Estimated by a model fitted to DFT

{"compound": "SrSn(111)/CuAlSe2(110)", "method": "surrogate r2SCAN+rVV10", "remark": "this method failed a lab check: work of separation", "work of separation [J/m^2]": 1.07}
{"compound": "AgAlSe2(110)/MgGeP2(110)", "method": "surrogate r2SCAN+rVV10", "work of separation [J/m^2]": 1.33}
{"compound": "Ni3P(110)/Al(111)", "method": "surrogate r2SCAN+rVV10", "work of separation [J/m^2]": 2.83}
{"compound": "Mo3Ge(100)/ZnP2(001)", "method": "surrogate r2SCAN+rVV10", "remark": "this method failed a lab check: work of separation", "work of separation [J/m^2]": 2.71}
{"compound": "CuTe(001)/SnSe2(0001)", "method": "surrogate r2SCAN+rVV10", "remark": "this method failed a lab check: work of separation", "work of separation [J/m^2]": 0.28}
{"compound": "Sm(0001)/YSi(010)", "method": "surrogate r2SCAN+rVV10", "work of separation [J/m^2]": 1.78}
{"compound": "CoSn(0001)/Bi2Te3(0001)", "method": "surrogate r2SCAN+rVV10", "remark": "this method failed a lab check: work of separation", "work of separation [J/m^2]": 1.1}
{"compound": "Im-3m Cr(100) on Cmcm YGe3(001)", "method": "surrogate r2SCAN+rVV10", "work of separation [J/m^2]": 2.69}
{"compound": "TiRu(111)/YMg(100)", "method": "surrogate r2SCAN+rVV10", "work of separation [J/m^2]": 3.94}
{"compound": "Si2CN4(100)/ZnAl2S4(100)", "method": "surrogate r2SCAN+rVV10", "work of separation [J/m^2]": 1.05}
{"compound": "monoclinic HfO2(10-1)/Lu2Ti2O7(110)", "method": "surrogate r2SCAN+rVV10", "work of separation [J/m^2]": 1.97}
{"compound": "Nb2Se3(10-1)/RuSi(100)", "method": "surrogate r2SCAN+rVV10", "remark": "this method failed a lab check: work of separation", "work of separation [J/m^2]": 1.31}
{"compound": "InP(110)/Rb2PtCl6(110)", "method": "surrogate r2SCAN+rVV10", "work of separation [J/m^2]": 0.29}
{"compound": "Ir3Si4(100)/BaNbO3(100)", "method": "surrogate r2SCAN+rVV10", "work of separation [J/m^2]": 2.02}
{"compound": "YCu5(11-21)/HoTl(111)", "method": "surrogate r2SCAN+rVV10", "work of separation [J/m^2]": 2.52}
{"compound": "Ni3Sn4(100)/TaTe2(20-1)", "method": "surrogate r2SCAN+rVV10", "work of separation [J/m^2]": 1.4}
{"compound": "RuIn3(101)/GeS(001)", "method": "surrogate r2SCAN+rVV10", "work of separation [J/m^2]": 1.21}
{"compound": "Fm-3m Au(100) on Pm-3m HoRh(110)", "method": "surrogate r2SCAN+rVV10", "work of separation [J/m^2]": 2.98}
{"compound": "Nb2B3(010)/CuS(0001)", "method": "surrogate r2SCAN+rVV10", "work of separation [J/m^2]": 3.55}
{"compound": "HoRh(110)/Ca3SiO(100)", "method": "surrogate r2SCAN+rVV10", "remark": "this method failed a lab check: work of separation", "work of separation [J/m^2]": 1.29}
{"compound": "Co2AlSi2(0001)/YOF(0001)", "method": "surrogate r2SCAN+rVV10", "remark": "this method failed a lab check: work of separation", "work of separation [J/m^2]": 0.58}
{"compound": "V(100)/YSi(111)", "method": "surrogate r2SCAN+rVV10", "work of separation [J/m^2]": 3.05}
{"compound": "β-Co(111)/VB(010)", "method": "surrogate r2SCAN+rVV10", "work of separation [J/m^2]": 6.09}
{"compound": "TaS3(10-1)/NbTe2(20-1)", "method": "surrogate r2SCAN+rVV10", "work of separation [J/m^2]": 0.28}